zirconium lanthanum hafnium oxide glass (Zr0.48La0.36Hf0.16O1.82) | ML-r2SCAN with HSE06's shift (remark: a learned potential made the glass; this method failed a lab check) | predicted Tauc band gap 5.23 eV
amorphous La47Hf34Al19 oxide | ML-r2SCAN with HSE06's shift (remark: a learned potential made the glass; this method failed a lab check) | predicted Tauc band gap 5.52 eV
amorphous Ge40As12Se48 | ML-r2SCAN with HSE06's shift (remark: a learned potential made the glass; this method failed a lab check) | predicted Tauc band gap 1.01 eV
zinc tungsten gallium oxide glass (Zn0.8W0.11Ga0.09O1.265) | ML-r2SCAN with HSE06's shift (remark: a learned potential made the glass; this method failed a lab check) | predicted Tauc band gap 3.09 eV
tellurium bismuth niobium tantalum oxide glass (Te0.29Bi0.24Nb0.24Ta0.23O2.115) | ML-r2SCAN with HSE06's shift (remark: a learned potential made the glass; this method failed a lab check) | predicted Tauc band gap 3.84 eV
lanthanum hafnium magnesium aluminum oxide glass (La0.66Hf0.17Mg0.12Al0.05O1.525) | ML-r2SCAN with HSE06's shift (remark: a learned potential made the glass; this method failed a lab check) | predicted Tauc band gap 5.20 eV
Te-Se-Ge glass (14 at.% Se and 6 at.% Ge, balance Te) | ML-r2SCAN with HSE06's shift (remark: a learned potential made the glass; this method failed a lab check) | predicted Tauc band gap 0.57 eV
boron silicon germanium oxide glass (B0.78Si0.17Ge0.05O1.61) | ML-r2SCAN with HSE06's shift (remark: a learned potential made the glass; this method failed a lab check) | predicted Tauc band gap 7.16 eV